{"compound": "LiSbSO6", "space_group": "P-3", "method": "ML-r²SCAN shifted to the HSE06 gap", "double refraction for 589 nm light": 0.069}
{"compound": "PuCa2Cs3O6", "space_group": "C2/m", "method": "ML-r²SCAN shifted to the HSE06 gap", "double refraction for 589 nm light": 0.050}
{"compound": "SrMgCaF6", "space_group": "P-31c", "method": "ML-r²SCAN shifted to the HSE06 gap", "double refraction for 589 nm light": 0.0087}
{"compound": "RhGaS3", "space_group": "P21/m", "method": "ML-r²SCAN+rVV10 shifted to the HSE06 gap", "double refraction for 589 nm light": 0.52}
{"compound": "Co2Ti3W(AsO4)6", "space_group": "R3", "method": "ML-r²SCAN+U shifted to the HSE06 gap", "double refraction for 589 nm light": 0.182}
{"compound": "TlSrCl3", "space_group": "Pnma", "method": "ML-r²SCAN shifted to the HSE06 gap", "double refraction for 589 nm light": 0.0145}
{"compound": "CrMg3N4", "space_group": "Pnma", "method": "ML-r²SCAN shifted to the HSE06 gap", "double refraction for 589 nm light": 0.079}
{"compound": "Ir2Ca3O9", "space_group": "Cmmm", "method": "ML-r²SCAN shifted to the HSE06 gap", "double refraction for 589 nm light": 0.96}
{"compound": "Lu3S5", "space_group": "Pnma", "method": "ML-r²SCAN shifted to the HSE06 gap", "double refraction for 589 nm light": 0.53}
{"compound": "Li3GdPb2Sn2O8", "space_group": "P4/mmm", "method": "ML-r²SCAN shifted to the HSE06 gap", "double refraction for 589 nm light": 0.080}
{"compound": "Mo2Zn3O7", "space_group": "Cc", "method": "ML-r²SCAN+U", "double refraction for 589 nm light": 0.37}
{"compound": "La9Tl6Sb5Se10O20F10", "space_group": "P21/c", "method": "ML-r²SCAN shifted to the HSE06 gap", "double refraction for 589 nm light": 0.160}
{"compound": "ZrCdNa2Se4", "space_group": "P2/m", "method": "ML-r²SCAN+rVV10 shifted to the HSE06 gap", "double refraction for 589 nm light": 0.63}
{"compound": "HfK3F7", "space_group": "Cm", "method": "ML-r²SCAN+rVV10 shifted to the HSE06 gap", "double refraction for 589 nm light": 0.0051}
{"compound": "ICl3", "space_group": "P-1", "method": "ML-r²SCAN+rVV10 shifted to the HSE06 gap", "double refraction for 589 nm light": 0.81}
{"compound": "Al3Ge2PS11", "space_group": "P-42c", "method": "ML-r²SCAN+rVV10 shifted to the HSE06 gap", "double refraction for 589 nm light": 0.033}
{"compound": "Nb2AcRb3O8", "space_group": "P-3m1", "method": "ML-r²SCAN shifted to the HSE06 gap", "double refraction for 589 nm light": 0.056}
{"compound": "KRbH2Ir2F12", "space_group": "P21/c", "method": "ML-r²SCAN shifted to the HSE06 gap", "double refraction for 589 nm light": 0.081}
{"compound": "Nb3YS6", "space_group": "P63/mcm", "method": "ML-r²SCAN shifted to the HSE06 gap", "double refraction for 589 nm light": 1.39}
{"compound": "BaCa2BeSe4", "space_group": "Cmcm", "method": "ML-r²SCAN+rVV10 shifted to the HSE06 gap", "double refraction for 589 nm light": 0.030}
{"compound": "Li2Ca4V3H3O12", "space_group": "P21/c", "method": "ML-r²SCAN shifted to the HSE06 gap", "double refraction for 589 nm light": 0.075}
{"compound": "Cu4Ge2HI4Cl", "space_group": "P-3m1", "method": "an ML model of an independent-particle absorption spectrum (r²SCAN, shifted to HSE06's gap)", "double refraction for 589 nm light": 0.171}
{"compound": "Ni3MgBa4O8", "space_group": "Pca21", "method": "ML-r²SCAN shifted to the HSE06 gap", "double refraction for 589 nm light": 0.111}
{"compound": "ZrMnTlF7", "space_group": "Cmcm", "method": "ML-r²SCAN+U shifted to the HSE06 gap", "double refraction for 589 nm light": 0.0124}
{"compound": "VZnMg14O16", "space_group": "P4/mmm", "method": "ML-r²SCAN+U shifted to the HSE06 gap", "double refraction for 589 nm light": 0.0103}
{"compound": "V2TiEuO6", "space_group": "P1", "method": "ML-r²SCAN+U shifted to the HSE06 gap", "double refraction for 589 nm light": 0.70}
{"compound": "NaCuK4Sb2", "space_group": "C2/m", "method": "ML-r²SCAN+rVV10 shifted to the HSE06 gap", "double refraction for 589 nm light": 1.06}
{"compound": "AlYSrSe3", "space_group": "Pnma", "method": "ML-r²SCAN+rVV10 shifted to the HSE06 gap", "double refraction for 589 nm light": 0.33}
{"compound": "Ba2W2F11", "space_group": "P32", "method": "ML-r²SCAN+U shifted to the HSE06 gap", "double refraction for 589 nm light": 0.033}
{"compound": "CoCu2O4", "space_group": "I41/a", "method": "ML-r²SCAN shifted to the HSE06 gap", "double refraction for 589 nm light": 0.92}
{"compound": "C31H41SCuN5O", "space_group": "P1", "method": "ML-r²SCAN+rVV10 shifted to the HSE06 gap", "double refraction for 589 nm light": 0.187}
{"compound": "Ca2PbK2Se4", "space_group": "C2/m", "method": "ML-r²SCAN+rVV10 shifted to the HSE06 gap", "double refraction for 589 nm light": 0.150}